Machine-learning estimates, not calculations

At the surrogate hybrid DFT (HSE06) level, Y_Hf-Na_Hf in HfO2 (hafnium(IV) oxide) (Pca21) shows a binding energy of the complex (positive if bound) for neutral pair from neutral constituents of 0.77 eV.
At the ML-estimated hybrid DFT (HSE06) level, Li_i-S_Ge in diamond-cubic germanium (Fd-3m) shows a binding energy of the complex (positive if bound) for E_F at midgap of 0.53 eV.
According to ML-hybrid DFT (HSE06), vacancy-assisted diffusion of substitutional Fe on Zn sites in ZnSe (zinc monoselenide) (F-43m) (zinc-blende, neutral) has a migration barrier of 1.47 eV.
According to ML-hybrid DFT (HSE06), Se_N-O_N in wurtzite gallium mononitride (P63mc) has a binding energy of the complex (positive if bound) for (O_N–Se_N)⁰ formed from O_N⁺¹ + Se_N⁺¹ + 2 e⁻ of -0.29 eV.
According to ML-hybrid DFT (HSE06), Mn_i-V_Zn in InGaZnO4 (indium gallium zinc oxide) (P2/m) (ordered alloy) (remark: shallow levels aren't counted) has a charge-state transition level (+2/+1) referenced to the VBM of 0.98 eV.
At the surrogate hybrid DFT (HSE06) level, Se_O-Al_Si in α-quartz silicon(IV) oxide (remark: shallow levels aren't counted) shows a charge-state transition level (+3/+2) referenced to the VBM of 0.89 eV.
At the ML-predicted hybrid DFT (HSE06) level, Te_S-Mo_Zn in zinc-blende ZnS shows a binding energy of the complex (positive if bound) for (Mo_Zn–Te_S)⁰ formed from Mo_Zn⁰ + Te_S⁰ of 0.36 eV.
According to ML-estimated hybrid DFT (HSE06), Ni migration by the interstitial mechanism in GaSb (F-43m) (zinc-blende, charge +1) has a migration barrier of 0.35 eV.
At the surrogate hybrid DFT (HSE06) level, I_Te-Br_Te in sphalerite-type cadmium(II) telluride (remark: shallow levels aren't counted) shows a charge-state transition level (+2/0) referenced to the VBM of 1.46 eV.
According to ML-predicted hybrid DFT (HSE06), Hf on In's site next to Sc on In's site in bixbyite In2O3 (Ia-3) has a binding energy of the complex (positive if bound) for neutral pair from neutral constituents of 0.08 eV.
According to ML-predicted hybrid DFT (HSE06), Y on Al's site next to interstitial F in α-Al2O3 (R-3c) (remark: shallow levels aren't counted) has a charge-state transition level (+2/+1) referenced to the VBM of 0.02 eV.
At the surrogate hybrid DFT (HSE06) level, Ge on Zr's site next to Mg on Zr's site in ZrSiO4 (I41/amd) (remark: shallow levels aren't counted) shows a charge-state transition level (-1/-2) under the CBM of 5.26 eV.
According to ML-predicted hybrid DFT (HSE06), Ga_Zr-Be_Hf in ordered Hf0.5Zr0.5O2 (Pc) (ordered alloy) (remark: shallow levels aren't counted) has a charge-state transition level (0/-1) referenced to the VBM of 1.11 eV.
According to ML-predicted hybrid DFT (HSE06), P_O-As_O in hexagonal lanthanum sesquioxide (P-3m1) has a binding energy of the complex (positive if bound) for neutral pair from neutral constituents of 1.61 eV.
According to estimated hybrid DFT (HSE06), Mn_Zr-Mg_Zr in monoclinic zirconium(IV) oxide has a binding energy of the complex (positive if bound) for Fermi level at the host's own trapped hole's level of -0.09 eV.
According to ML-predicted hybrid DFT (HSE06), Sn_Ce-K_Ce in ceria (ceric oxide) (Fm-3m) (remark: shallow levels aren't counted) has a charge-state transition level (+1/0) referenced to the VBM of 0.7 eV.
According to ML-predicted hybrid DFT (HSE06), Cr_i-As_Si in c-elemental silicon has a binding energy of the complex (positive if bound) for (As_Si–Cr_i)⁺² formed from As_Si⁺¹ + Cr_i⁺¹ of -0.41 eV.
At the ML-predicted hybrid DFT (HSE06) level, Mn_i-P_Si in 4H-carborundum (P63mc) (remark: shallow levels aren't counted) shows a charge-state transition level (+1/0) referenced to the VBM of 2.69 eV.
At the ML-predicted hybrid DFT (HSE06) level, Cu_Ga-Cd_Ga in zinc-blende gallium monoarsenide shows a binding energy of the complex (positive if bound) for E_F at the VBM of 0.19 eV.
At the estimated DFT (r2SCAN) level, Ta hopping between interstitial positions in GaP (gallium monophosphide) (F-43m) (zinc-blende, +2 charge state) shows a migration barrier of 1.78 eV.
According to surrogate hybrid DFT (HSE06), Si hopping between interstitial positions in ZnO (zinc monoxide) (P63mc) (wurtzite, neutral) has a migration barrier of 0.95 eV.
According to estimated hybrid DFT (HSE06), Fe_i-F_O in cubic yttrium sesquioxide (remark: shallow levels aren't counted) has a charge-state transition level (+4/+3) referenced to the VBM of 0.92 eV.
According to estimated hybrid DFT (HSE06), Sn on Si's site next to interstitial K in beta-Si3N4 (P63/m) (remark: shallow levels aren't counted) has a charge-state transition level (+1/-1) referenced to the VBM of 3.44 eV.
According to surrogate hybrid DFT (HSE06), Si on Ge's site next to interstitial Mn in rutile GeO2 (P42/mnm) (remark: shallow levels aren't counted) has a charge-state transition level (+1/0) referenced to the VBM of 3.25 eV.